formula; theory; remark; static dielectric constant
amorphous Al70Zr15Y11La4 oxynitride with 46% N; ML-DFT (r2SCAN); a learned potential made the glass; 14.2
amorphous Ge74Al26 oxide; ML-DFT (r2SCAN); a learned potential made the glass; 6.59
(La2O3)0.383(SiO2)0.426(HfO2)0.156(Al2O3)0.035 glass; ML-DFT (r2SCAN); a learned potential made the glass; 17.0
(BaO)0.639(Al2O3)0.231(Lu2O3)0.129 glass; ML-DFT (r2SCAN); a learned potential made the glass; 13.1